Ag₄SF₂ (No. 11) was studied in ML-DFT (r2SCAN), where its fraction of incident sunlight absorbed by an opaque specimen equals 74.6 %.

Within ML-DFT (r2SCAN), Gd₂Ag₇Al₃ (No. 10) is found to have a bulk modulus −V(∂P/∂V) of 94 GPa.

Within ML-r2SCAN+rVV10 shifted to the HSE06 gap, SrErSi₂Te₇ (No. 4) is found to have a refractive index n in the crystallographic c direction at λ = 589 nm of 3.30.

Within ML-r2SCAN+rVV10, tetragonal Ba₂HfS₄(001) deposited on tetragonal Ca₂ZnN₂(001), coincidence cell 2 is found to have an interfacial dipole energy of 0.95 eV.

SrAu₅N₄ (No. 164) was studied in ML-hybrid DFT (HSE06), where its mass density equals 10.6 g/cc.

Within ML-DFT (r2SCAN), Sr₃Ag₃P₃Pt₆Rh₄ (No. 139) is found to have an electrical resistivity times electron MFP of 21.9 ×10⁻¹⁶ Ω m².

K₆HgSe₄ (No. 186) was studied in ML-r2SCAN+rVV10 and r2SCAN, where its hole polaron coupling constant (Froehlich alpha) equals 4.7.

Cs₂InGa₆BTe₈Se₃ (No. 6) was studied in ML-r2SCAN+rVV10 and r2SCAN, where its hole effective mass including the polaron correction equals 1.14 m0.

Pr₈MnFe₇Pd₈ (No. 189) was studied in ML-DFT (r2SCAN), where its bulk modulus −V(∂P/∂V) equals 86 GPa.

Within ML-r2SCAN shifted to the HSE06 gap, K₂GaHF₄ (No. 123) is found to have an Abbe number Vd of 70.

Mg3Ni6Ir5W3 (P-1) was studied in ML-DFT (r2SCAN), where its magnitude of the spin polarisation P at the Fermi energy equals 3.3 %.

Within ML-DFT (r2SCAN), Si₈SbP₂ (No. 12) is found to have an interband ε2 at 1.5 eV of 3.28.